According to ML-r²SCAN+rVV10, the (11-22) As1 Ba3 O3 Sb1 surface (space group No. 194) has an ionization potential of 2.65 eV.